# Neural-network predictions for possibly hypothetical materials

According to ML-DFT-r2SCAN, Hf$_{15.4}$Al$_{15.1}$Si$_{5.4}$O$_{64.2}$ glass (remark: a learned potential made the glass) has a static relative permittivity of 12.0. According to ML-DFT-r2SCAN, Zn$_{28.3}$In$_{17.4}$O$_{54.3}$ glass (remark: a learned potential made the glass) has a static relative permittivity of 14.1. At the ML-DFT-r2SCAN level, amorphous Sn47Zn36Ga11Sb6 oxide (remark: a learned potential made the glass) shows a static relative permittivity of 14.3. At the ML-DFT-r2SCAN level, Hf$_{20.1}$Nb$_{11.3}$O$_{68.6}$ glass (remark: a learned potential made the glass) shows a static relative permittivity of 20.3. At the ML-DFT-r2SCAN level, Zn$_{17.3}$Mg$_{13.3}$Sn$_{9.3}$Ga$_{4.4}$O$_{55.8}$ glass (remark: a learned potential made the glass) shows a static relative permittivity of 12.7. According to ML-DFT-r2SCAN, TaH glass (atomic ratio Ta:H = 69:31, 1.854 g/cc) (remark: a learned potential made the glass) has a static relative permittivity of 16.7. According to ML-DFT-r2SCAN, amorphous Hf69Y31 oxide (remark: a learned potential made the glass) has a static relative permittivity of 19.3. According to ML-DFT-r2SCAN, Al$_{19.1}$Ta$_{18.4}$O$_{38.1}$N$_{24.4}$ glass (remark: a learned potential made the glass) has a static relative permittivity of 16.2. At the ML-DFT-r2SCAN level, amorphous Si56Al24B20 oxynitride with 28% N (remark: a learned potential made the glass) shows a static relative permittivity of 5.66. According to ML-DFT-r2SCAN, GeSeS glass (atomic ratio Ge:Se:S = 34:22:44) (remark: a learned potential made the glass) has a static relative permittivity of 6.93. At the ML-DFT-r2SCAN level, amorphous Hf74Y26 oxide (remark: a learned potential made the glass) shows a static relative permittivity of 19.3. According to ML-DFT-r2SCAN, Y$_{13.9}$Zr$_{12.7}$Al$_{10.9}$O$_{62.5}$ glass (remark: a learned potential made the glass) has a static relative permittivity of 17.7. According to ML-DFT-r2SCAN, Si$_{30}$B$_{4.9}$O$_{60.5}$N$_{4.6}$ glass (remark: a learned potential made the glass) has a static relative permittivity of 3.92. At the ML-DFT-r2SCAN level, Sn$_{16.1}$Si$_{10.9}$Zn$_{9.5}$O$_{63.5}$ glass (remark: a learned potential made the glass) shows a static relative permittivity of 10.7. At the ML-DFT-r2SCAN level, Ta$_{20.9}$La$_{8.1}$Ge$_{2.2}$O$_{68.8}$ glass (remark: a learned potential made the glass) shows a static relative permittivity of 18.9. According to ML-DFT-r2SCAN, Ti$_{19.4}$Ta$_{8.9}$Si$_{3.5}$O$_{68.2}$ glass (remark: a learned potential made the glass) has a static relative permittivity of 21.1. At the ML-DFT-r2SCAN level, GeSbSe glass (atomic ratio Ge:Sb:Se = 19:33:48) (remark: a learned potential made the glass) shows a static relative permittivity of 23.8. At the ML-DFT-r2SCAN level, AgTaS glass (atomic ratio Ag:Ta:S = 31:28:41) (remark: a learned potential made the glass) shows a static relative permittivity of 19.3. According to ML-DFT-r2SCAN, SiTeSe glass (atomic ratio Si:Te:Se = 29:32:39) (remark: a learned potential made the glass) has a static relative permittivity of 8.0. According to ML-DFT-r2SCAN, Al$_{21.2}$Hf$_{10}$Si$_{4.1}$La$_{1.9}$O$_{62.8}$ glass (remark: a learned potential made the glass) has a static relative permittivity of 11.5. According to ML-DFT-r2SCAN, Zn$_{24.3}$Si$_{10.1}$Sn$_{4.6}$In$_{2.9}$O$_{58.1}$ glass (remark: a learned potential made the glass) has a static relative permittivity of 10.9. At the ML-DFT-r2SCAN level, Hf$_{29.5}$Y$_{8.3}$O$_{43.5}$N$_{18.7}$ glass (remark: a learned potential made the glass) shows a static relative permittivity of 22.1. At the ML-DFT-r2SCAN level, Si$_{21.2}$Te$_{9.4}$Zn$_{4.2}$O$_{65.3}$ glass (remark: a learned potential made the glass) shows a static relative permittivity of 7.23. According to ML-DFT-r2SCAN, Zr$_{18.8}$Al$_{10.5}$Bi$_{6.9}$O$_{63.8}$ glass (remark: a learned potential made the glass) has a static relative permittivity of 20.3.